Values estimated by a neural network for possibly hypothetical materials (not calculations).

crystal & space group & case & functional & remark & result \\
\hline
K3CoBr5 & Pnma & - & ML-r²SCAN+U+rVV10 and PBEsol+U & - & static dielectric constant ε$_0$ 6.06 \\
MgBeSe$_2$ (112) & P$\bar{4}$m2, No. 115 & - & ML-r²SCAN+rVV10 & - & ionization potential 6.26 eV \\
ScZr$_3$ & P6$_3$/mmc, No. 194 & - & ML-r²SCAN+rVV10 & - & free-carrier plasma frequency 3.18 eV \\
amorphous WMgOxNy (W:Mg = 56:44, O:N = 34:66) & - & - & ML-r²SCAN+rVV10 & a learned potential made the glass & volumetric mass density 6.89 g/cc \\
a-Al$_{24.9}$Ba$_{24.9}$O$_{25.6}$N$_{24.5}$ & - & - & ML-DFT (r2SCAN) & a learned potential made the glass & static dielectric constant ε$_0$ 14.7 \\
GaAs/In0.5Al0.3125Ga0.1875P on GaP(001) & - & - & ML-HSE06 + SOC & this method failed a lab check & barrier height for electrons going from GaAs to In$_{0.5}$Al$_{0.3125}$Ga$_{0.1875}$P -0.22 eV \\
Zr$_2$In (211) & P4$_2$/mnm, No. 136 & - & ML-DFT (r2SCAN) & - & specific surface energy 1.58 J/m2 \\
Sb3Ir on amorphous HfSiO4 & - & - & ML-DFT (r2SCAN) & a learned potential made the glass; this method failed a lab check & effective metal work function 4.83 eV \\
monolayer Bi2Se3 on Sn(100) & - & - & ML-r²SCAN+rVV10 with HSE06 band edges & this method failed a lab check & barrier height Φ$_{Bn}$ -0.78 eV \\
Y$_4$Nb$_4$GaC$_7$ (100) & Pmn2$_1$, No. 31 & - & ML-DFT (PBEsol) & - & specific surface energy 1.76 J/m2 \\
RbNaTe & Pnma, No. 62 & T = 300 K & ML-r²SCAN+rVV10 & - & isotopically pure κ$_{ph}$ 1.24 W m⁻¹ K⁻¹ \\
Ba$_4$YSn$_3$O$_{12}$ & I$\bar{4}$, No. 82 & - & ML-DFT (r2SCAN) & - & predicted band-gap energy 0.00 eV \\
Mg(0001) on a SiO$_2$(100) (P4$_1$2$_1$2) substrate & - & - & ML-r²SCAN+rVV10 & this method failed a lab check & ideal work of separation (W$_{sep}$) 2.33 J/m2 \\
IrSn/GaN(0001) & - & - & ML-r²SCAN with HSE06 band edges & this method failed a lab check & barrier height Φ$_{Bn}$ 1.00 eV \\
Ru$_3$Rh/a-ZrO$_2$ stack, with 7 O/nm² at the interface & - & - & ML-DFT (r2SCAN) & a learned potential made the glass & unrelaxed work of adhesion 1.96 J/m2 \\
Y2AlGa2Cu4Si & Amm2 & - & ML-DFT (r2SCAN) & - & predicted band-gap energy 0.00 eV \\